rhombohedral Ca5La5In2Co3 (space group R-3m, no. 166) by ML-r2SCAN+rVV10 → colour parameter L* 78.4
monoclinic Ba8NiIn2 (space group C2/m, no. 12) by ML-r²SCAN → colour parameter L* 76.5
cubic V6HgAl (space group Pm-3, no. 200) by ML-r²SCAN → colour parameter L* 80.3
tetragonal Pd9AuIn2 (space group P4/mmm, no. 123) by ML-r²SCAN → colour parameter L* 82.5
tetragonal MgRh2Ir2 (space group P4/mbm, no. 127) by ML-r²SCAN → colour parameter L* 86.6
cubic ScTiIrMn (space group F-43m, no. 216) by ML-r²SCAN → colour parameter L* 74.8
trigonal Sr2Ti11Ga (space group P3, no. 143) by ML-r²SCAN → colour parameter L* 79.2
Zr5RhPt4 (space group P4/mmm) by ML-r²SCAN → colour parameter L* 79.4
cubic MnZrAuGe (space group F-43m, no. 216) by ML-r²SCAN → colour parameter L* 76.7
orthorhombic ScCo6Mg6 (space group Immm, no. 71) by ML-r²SCAN → colour parameter L* 81.1
hexagonal La3AlZn3Rh4 (space group P6/mmm, no. 191) by ML-r²SCAN → colour parameter L* 79.9
hexagonal YNi3Au2 (space group P63/mmc, no. 194) by ML-r²SCAN → colour parameter L* 80.1
tetragonal ordered InCo3Si0.25Sn0.75S2 (space group P4/mmm, no. 123) by ML-r²SCAN → colour parameter L* 72.9
CsNaTh5Sb6 (space group R3m) by ML-r2SCAN+rVV10 → colour parameter L* 66.9
tetragonal ordered CrSb5Mo3.5W0.5 (space group P-4m2, no. 115) by ML-r²SCAN → colour parameter L* 76.3
orthorhombic La2Ir3Al9 (space group Cmcm, no. 63) by ML-r²SCAN → colour parameter L* 76.0
monoclinic Sr2Ir2Ga2B (space group C2/m, no. 12) by ML-r²SCAN → colour parameter L* 70.1
orthorhombic Ti6VLi5 (space group Cmmm, no. 65) by ML-r²SCAN → colour parameter L* 79.7
hexagonal TiAl5V2Mo4 (space group P63/mmc, no. 194) by ML-r²SCAN → colour parameter L* 79.3
tetragonal Ti2WGa2 (space group P4/mbm, no. 127) by ML-r²SCAN → colour parameter L* 74.7
orthorhombic Bi6In5Ge (space group Cmmm, no. 65) by ML-r²SCAN → colour parameter L* 92.0
Mg3Sc4V3Sn3Ir2Rh2 (space group P-6m2) by ML-r²SCAN → colour parameter L* 76.5
rhombohedral La3PPt2 (space group R-3c, no. 167) by ML-r²SCAN → colour parameter L* 64.2
trigonal Hf2CoPdSn2 (space group P3m1, no. 156) by ML-r²SCAN → colour parameter L* 74.7